# Properties predicted by machine learning for materials that may not exist

ML-DFT (r2SCAN) run on Au (Fm-3m), dilute Mn solute finished: heat of solution with respect to the pure elemental solute = -0.88 eV
ML-DFT (r2SCAN) run on Pt16RhGe16Si15 (R3) finished: heat of formation = -0.46 eV per atom
ML-DFT (r2SCAN) run on TiCo2B2C (I4/mmm) finished: shear modulus G = 126 GPa
ML-DFT (r2SCAN) run on Ca5Ag4Pd3 (P4/mmm), neutral silver vacancy, Ag-rich regime finished: formation energy = 0.50 eV
ML-r²SCAN+rVV10 run on Ta7Ru(10-14) slab (R-3m) finished: work function = 4.08 eV
ML-DFT (r2SCAN) run on TaZrO2 (I4mm) finished: predicted Eg = 0.00 eV
ML-HSEsol run on InTlS3 (Pnma) finished: predicted Eg = 1.49 eV
ML-DFT (r2SCAN) run on amorphous 63.9La2O3–36.1SiO2 (mol%) (remark: a learned potential made the glass) finished: static dielectric constant ε0 = 21.4
ML-r²SCANh run on CdGaSbS (Pcca) (remark: without LO-TO splitting) finished: highest optical phonon frequency at Γ = 324 cm-1
ML-r²SCAN+U run on Fe2Pt2O7 (Fd-3m) (remark: without LO-TO splitting) finished: highest optical phonon frequency at Γ = 748 cm-1
ML-hybrid DFT (HSE06) run on Ba3CaIrO6 (R-3c) finished: clamped-ion dielectric permittivity ε(∞) = 4.37
ML-r²SCAN+rVV10 with HSE06 band edges run on trigonal BaMg2Bi2 (0001)/orthorhombic CaH2 (100) finished: VBM of the film relative to the substrate = 2.48 eV